# Learned estimates of DFT results for real and hypothetical materials

Crystal  Symmetry  Case  Theory  Result
CdAl$_2$SnN$_4$  P-4m2, tetragonal  at 300 kelvin  ML-r2SCAN  lattice thermal conductivity without isotope scattering 51 W/m-K
CaCd$_2$SbAs  P3m1, trigonal  at 300 kelvin  ML-r2SCAN+rVV10  lattice thermal conductivity without isotope scattering 1.80 W/m-K
Ba2AlNbS6  R-3m, #166  -  ML-r2SCAN  directionally averaged lattice thermal conductivity κ$_l$ at 300 K for a monoisotopic composition (Peierls–Boltzmann equation, r2SCAN) 1.26 W/m-K
ordered MgTe$_{0.5}$Se$_{0.5}$  P-4m2, tetragonal  temperature: 300  ML-r2SCAN  directionally averaged lattice thermal conductivity κ$_l$ at 300 K for a monoisotopic composition (Peierls–Boltzmann equation, r2SCAN) 15.0 W/m-K
CsGdTeSe  P6$_3$mc, hexagonal  at 300 kelvin  ML-r2SCAN+rVV10  lattice thermal conductivity without isotope scattering 2.19 W/m-K
KSrAs  P-62m  -  ML-r2SCAN+rVV10  directionally averaged lattice thermal conductivity κ$_l$ at 300 K for a monoisotopic composition (Peierls–Boltzmann equation, r2SCAN) 1.52 W/m-K
Sr$_2$Sn$_3$Se$_8$  C2/m, monoclinic  at 300 kelvin  ML-r2SCAN+rVV10  lattice thermal conductivity without isotope scattering 1.74 W/m-K
ordered Mg$_{0.875}$Cd$_{0.125}$O  R-3m, rhombohedral  temperature: 300  ML-r2SCAN  directionally averaged lattice thermal conductivity κ$_l$ at 300 K for a monoisotopic composition (Peierls–Boltzmann equation, r2SCAN) 14.2 W/m-K
Fe$_3$BO$_6$  Pnma, orthorhombic  at 300 kelvin  ML-r2SCAN+U  lattice thermal conductivity without isotope scattering 7.6 W/m-K
CsY(NH$_2$)$_4$  P2$_1$/c, monoclinic  temperature: 300  ML-r2SCAN  directionally averaged lattice thermal conductivity κ$_l$ at 300 K for a monoisotopic composition (Peierls–Boltzmann equation, r2SCAN) 1.19 W/m-K
Mo$_2$SiO$_5$  R32, rhombohedral  -  ML-r2SCAN  directionally averaged lattice thermal conductivity κ$_l$ at 300 K for a monoisotopic composition (Peierls–Boltzmann equation, r2SCAN) 18.1 W/m-K
KNdSiS4  P21  at 300 K  ML-r2SCAN+rVV10  lattice thermal conductivity without isotope scattering 0.96 W/m-K
NaSH·H$_2$O  C2/m, monoclinic  -  ML-r2SCAN  directionally averaged lattice thermal conductivity κ$_l$ at 300 K for a monoisotopic composition (Peierls–Boltzmann equation, r2SCAN) 1.73 W/m-K
Ba$_2$GaCo$_2$Rh$_3$S$_{11}$  I222, orthorhombic  temperature: 300  ML-r2SCAN+rVV10  directionally averaged lattice thermal conductivity κ$_l$ at 300 K for a monoisotopic composition (Peierls–Boltzmann equation, r2SCAN) 3.14 W/m-K
BeAlON  R3m  temperature: 300  ML-r2SCAN  directionally averaged lattice thermal conductivity κ$_l$ at 300 K for a monoisotopic composition (Peierls–Boltzmann equation, r2SCAN) 120 W/m-K
SrCa2Pb4S7  C2/m  temperature: 300  ML-r2SCAN+rVV10  directionally averaged lattice thermal conductivity κ$_l$ at 300 K for a monoisotopic composition (Peierls–Boltzmann equation, r2SCAN) 1.58 W/m-K
Al$_4$Ni$_3$Bi$_2$S$_4$O$_8$  P2$_1$/m, monoclinic  at 300 kelvin  ML-r2SCAN+U  lattice thermal conductivity without isotope scattering 4.2 W/m-K
SbPS$_3$  P2$_1$/c, monoclinic  at 300 kelvin  ML-r2SCAN+rVV10  lattice thermal conductivity without isotope scattering 1.64 W/m-K
ErS$_3$  P2$_1$/m, monoclinic  at 300 kelvin  ML-r2SCAN+rVV10  lattice thermal conductivity without isotope scattering 6.3 W/m-K
SnCa2Te4  C2/m  -  ML-r2SCAN+rVV10  directionally averaged lattice thermal conductivity κ$_l$ at 300 K for a monoisotopic composition (Peierls–Boltzmann equation, r2SCAN) 1.22 W/m-K
CaSn$_2$Sb$_6$Te$_{12}$  C2/m, monoclinic  at 300 kelvin  ML-r2SCAN+rVV10  lattice thermal conductivity without isotope scattering 0.87 W/m-K
layered perovskite LiLaTiO$_4$  -  at 300 kelvin  ML-r2SCAN  lattice thermal conductivity without isotope scattering 5.8 W/m-K
BScSe3  R3m  at 300 K  ML-r2SCAN+rVV10  lattice thermal conductivity without isotope scattering 11.3 W/m-K
Ho2MgTiO6  P21/c  at 300 K  ML-r2SCAN  lattice thermal conductivity without isotope scattering 5.0 W/m-K